1. triclinic C₁₅H₁₀ClFO (P-1), at a temperature of 300 K: ML-r²SCAN lattice thermal conductivity κl in the absence of isotopic disorder 1.53 W/m-K
2. triclinic Mg₃AlZn₂PS₅ (P-1), temperature: 300: ML-r²SCAN Tr(κL)/3 of the isotopically pure material at 300 K (BTE, r2SCAN functional) 9.5 W/m-K